Estimates, from a fitted model

# ML-estimated fundamental band gap [electronvolts]; ML-estimated bulk modulus K [GPa]; ML-estimated static dielectric constant; ML-estimated mean atomic volume [Å³ per atom]
lead cadmium mercury selenide PbCd$_{2}$HgSe$_{4}$ = 1.25 38.7 23 27.6
La$_{0.04}$Pr$_{0.96}$BS$_{3}$ = 2.71 60 15 20.4
Fe$_{0.144}$Mg$_{0.006}$Sb$_{2}$O$_{3}$ = 2.41 39.4 15 16.40
RbCuS$_{3}$Ta = 1.28 36.9 24 22.3
Ca0.5In2.1375Ga0.1125Ag0.25Te4 = 0.82 28.2 18 33.6
Ba4MoN4O = 1.72 58 20 20.7
B$_{6}$Ca$_{8}$S$_{16}$Se = 3.20 43.0 9 21.4
Sr$_{3}$B$_{2}$N$_{4}$ = 3.49 72 12 16.40
aluminum gallium antimonide Al$_{0.8}$Ga$_{0.2}$Sb = 1.42 57 13 28.9
Pb$_{3}$V$_{2}$(GeO$_{4}$)$_{4}$ = 3.15 65 22 13.85
PtFe₂Cl₈ (Pnnm) = 1.86 16.7 5.9 24.2
C4H19Na19Cu7N4O19 = 2.96 30.2 6.6 12.02
Ba$_{5}$Al$_{4}$Te$_{4}$S$_{7}$ = 2.88 36.5 10 29.8
CoAs$_{0.15}$P$_{1.85}$ = 0.31 166 29 13.26
CdGa2Hg4Se8 = 1.20 41.3 16 26.5
TeH = 1.65 10.8 10 22.7
Ge$_{4}$Br$_{2}$O$_{3}$ = 2.81 18.9 13 21.6
Cd0.2In0.8Sb0.94S0.06 = 0.19 48.0 17 33.4
lanthanum thallium selenide LaTlSe$_{4}$ = 1.37 35.5 21 28.2
Ge0.1Sr0.9O0.95S0.05 = 3.91 89 16 17.45
YAsTe = 0.64 73 23 24.8
barium strontium sulfide Ba$_{0.04}$Sr$_{0.96}$S = 4.25 55 10 27.5
BiSeBS$_{2}$ = 1.49 28.3 21 22.6
CsTi0.2W1.8O6 = 3.28 76 25 15.64
Sn$_{0.98}$As$_{0.02}$S = 1.13 34.2 30 24.5
Ca2Pt4O9F2 = 2.03 135 11 12.14
lithium titanium oxide Li$_{0.13}$Ti$_{0.87}$O$_{2}$ = 3.29 153 31 11.55
Rb$_{2}$Ti$_{0.95}$Cu$_{2}$Ge$_{0.05}$S$_{4}$ = 2.15 35.2 9 22.9
titanium zirconium oxide Ti$_{0.75}$Zr$_{0.25}$O$_{2}$ = 3.40 177 44 10.72
Sb$_{1.5}$As$_{0.5}$SrS$_{6}$ = 2.07 29.0 13 25.3
potassium aluminum sulfide K$_{3}$AlS$_{3}$ (C2/c) = 3.88 23.4 7.5 27.8
Ca0.95S0.995Cu0.005O3 = 5.61 56 7.4 13.70